Rough figures, taken from calculations and perturbed at random.

The binding energy (positive if they attract) (between neutral defects) obtained with approximate hybrid DFT (HSE06) for a Fe–Cl defect pair (Fe_Ga–Cl_O) in monoclinic Ga2O3 is about 0.57 eV.
The predicted binding energy (positive if they attract) (between neutral defects) for an O–Ga defect pair (O_i–Ga_Ge) in Ge-I, using approximate hybrid DFT (HSE06), is about -0.05 eV.
The approximate hybrid DFT (HSE06) number for the binding energy (positive if they attract) (between neutral defects) of a vacancy–Mo defect pair (V_W–Mo_W) in 2H-WSe2 is 0.02 eV.
As for a vacancy–Ta defect pair (V_Sn–Ta_Sn) in rutile SnO2 (remark: the host may rearrange around Ta_Sn–v_Sn(0); Ta_Sn–v_Sn can rearrange into a lower defect; v_Sn(0) can rearrange into a lower defect; the host may rearrange around v_Sn(0); v_Sn can rearrange into a lower defect), the binding energy (positive if they attract) (between neutral defects) with approximate hybrid DFT (HSE06) comes out at 3.0 eV.
The entry for a Mg–Fe defect pair (Mg_Ga–Fe_Ga) in beta-Ga2O3 records the approximate hybrid DFT (HSE06) binding energy (positive if they attract) (between neutral defects) as 0.39 eV.
Turning to a Ti–Ga defect pair (Ti_Zr–Ga_Zr) in monoclinic ZrO2 (P2_1/c), the approximate hybrid DFT (HSE06) binding energy (positive if they attract) (between neutral defects) amounts to -0.2 eV.
For a Li–Fe defect pair (Li_i–Fe_Ga) in β-Ga2O3, the binding energy (positive if they attract) (between neutral defects) at the approximate hybrid DFT (HSE06) level of theory is about 1.5 eV.
The approximate hybrid DFT (HSE06) binding energy (positive if they attract) (between neutral defects) for Cd on Ga's site next to Cd on Ga's site in zinc-blende GaP (F-43m) is about 0.26 eV.
The approximate hybrid DFT (HSE06) value of the binding energy (positive if they attract) (between neutral defects) for a Zr–Ta defect pair (Zr_Hf–Ta_Hf) in o-HfO2 (Pca2_1) is about -0.49 eV.
Estimated binding energy (positive if they attract) (between neutral defects) for a S–C defect pair (S_N–C_N) in wurtzite GaN (approximate hybrid DFT (HSE06)): 2.87 eV.
